These calculated values have been blurred a little, so none is exact

monoclinic HfO2, Lu on the Hf site next to a F interstitial by approximate HSE06 (remark: Lu_Hf–F_i(+1) can rearrange into a lower defect; the host may rearrange around Lu_Hf–F_i(+1); a lower state of Lu_Hf–F_i(+1) may be missing; Lu_Hf–F_i(0) can rearrange into a lower defect; the host may rearrange around Lu_Hf–F_i(0); Lu_Hf–F_i can rearrange into a lower defect) → ε(+1/0) referenced to the valence band edge -0.14 eV
alpha-quartz SiO2 (P3221), nearest-neighbour pair of the Ge_Si substitutional defect and one Cu atom in an interstitial position by approximate HSE06 (remark: the host may rearrange around Ge_Si–Cu_i(-1); the host may rearrange around Cu_i(-1)) → Fermi-level-dependent binding energy at the conduction band's bottom 1.11 eV
monoclinic ZrO2, Sc substituting for Zr in the first coordination shell of C at a site normally held by O by approximate HSE06 (remark: C_O–Sc_Zr(+3) has rearranged away from the named sites) → position of the +3/+1 level above the VBM 3.52 eV
BeO (P63mc), interstitial Hf atom carrying total charge +2, wurtzite by approximate r2SCAN → activation energy for migration (within the (0 0 1) plane) 2.31 eV
rutile SnO2, Zn replacing a Sn atom beside Sb in place of one Sn atom by approximate HSE06 → ε(0/-1) − E_V 0.97 eV
4H-SiC, P_Si + V_Si complex in the +1 charge state by approximate r2SCAN (remark: The program warned of excitonic_instability at the lowest form or on the highest hop, so an electronic state may not be the lowest; At the highest saddle the closed shell isn't the lowest electronic state; If the spin changes on the way, to 2 unpaired electrons, the barrier in r2SCAN could be as low as 5.53 eV; If the spin changes on the way, to 2 unpaired electrons, the barrier in HSE06 could be as low as 6.24 eV) → long-range migration barrier (within the (0 0 1) plane) 6.03 eV
GaAs (F-43m), S_As–V_As pair [+2], zinc-blende by approximate r2SCAN (remark: The guest and the vacancy have formal charges of one sign, so they may repel, and be kept together only by the definition) → long-range migration barrier (in all three dimensions) 2 eV
crystalline InGaZnO4, with Ga and Zn ordered in rows, missing In atom beside Zn on the Ga site by approximate HSE06 (remark: Zn_Ga–v_In(0) can rearrange into a lower defect; the host may rearrange around Zn_Ga–v_In(0); Zn_Ga–v_In can rearrange into a lower defect; the host may rearrange around v_In(0)) → energy released by the reaction Zn_Ga(0) + v_In(0) → Zn_Ga–v_In(0) 0.54 eV
2H-AlN, single N vacancy in the first coordination shell of C occupying one N site by approximate HSE06 → +1/0 charge-state transition energy above the VBM 1.72 eV
2H-MoS2, nearest-neighbour pair of Ta at a site normally held by Mo and a single C atom replacing S by approximate HSE06 → fixed-charge binding energy (q = -2) -0.89 eV
silicon, Al in place of one Si atom next to a Co atom at an interstitial site by approximate HSE06 → binding energy for Al_Si(-1) + Co_i(+1) → Al_Si–Co_i(0) -0.11 eV
HfZrO4 (Pc), substitutional tungsten on the hafnium sublattice next to interstitial hydrogen, an ordered alloy by approximate HSE06 (remark: some electrons of W_Hf–H_i(-3) may be the host's own; some electrons of W_Hf–H_i(-5) may be the host's own; W_Hf–H_i(-5) may not be converged; the host may rearrange around W_Hf–H_i(-5)) → thermodynamic -3/-5 level above the valence band 4.93 eV
α-Al2O3 (R-3c), Ge_Al-Si_Al complex by approximate HSE06 (remark: some electrons of Ge_Al(-3) may be the host's own; some electrons of Si_Al(-3) may be the host's own) → binding energy (positive if they attract) (Fermi level at the conduction band's bottom) 0.18 eV
zinc-blende BAs, Si atom occupying a B site beside a Si_B substitution by approximate HSE06 → pair binding energy at total charge 0 0.53 eV
La2O3 (P-3m1), +4 state of Zr interstitial, hexagonal by approximate r2SCAN → energy barrier for diffusion (excluding formation) (within the (0 0 1) plane) 1.84 eV
wurtzite GaN, As on N's site next to B on Ga's site by approximate HSE06 → binding energy (attraction positive) for As_N(+1) + B_Ga(+1) → As_N–B_Ga(+2) 1.51 eV
β-Ga2O3, C_O-Mg_Ga complex by approximate HSE06 → binding energy of the neutral pair 1.31 eV
diamond, Sn on C's site next to interstitial C by approximate HSE06 (remark: Sn_C–C_i(+1) may not be converged; Sn_C–C_i(0) may not be converged) → ε(+1/0) referenced to the valence band edge 0.91 eV
bixbyite Sc2O3, diffusing Au interstitials carrying total charge +1 by approximate r2SCAN → migration energy (in all three dimensions) 1.41 eV
orthorhombic Si2N2O, B substituting for Si directly beside a single N atom replacing O by approximate HSE06 → transition level above valence band (+2/+1) 0.75 eV
MgO, interstitial Br in charge state +1, rock-salt by approximate r2SCAN (remark: The lowest form's or the saddle's largest moves, in the smaller cell and then in HSE06, add up to over 0.8 Å, so HSE06's value is less sure) → activation energy for migration (in all three dimensions) 1.86 eV
HfSiO4 (I41/amd), 1NN complex of F substituting for O with one H atom in an interstitial position by approximate HSE06 → fixed-charge binding energy for F_O(+1) + H_i(-1) → F_O–H_i(0) 1.48 eV
zinc-blende InP, Mg on In's site next to a vacancy of P by approximate HSE06 → stabilization energy of the pair in Mg_In(-1) + v_P(+1) → Mg_In–v_P(0) 0.33 eV
β-Si3N4 (P63/m), nearest-neighbor pair of Hf at a Si site and C replacing a Si atom by approximate HSE06 (remark: some electrons of C_Si–Hf_Si(-4) may be the host's own; C_Si–Hf_Si(-4) may not be converged; some electrons of Hf_Si(-2) may be the host's own) → charge-conserving binding energy for C_Si(-2) + Hf_Si(-2) → C_Si–Hf_Si(-4) 1.82 eV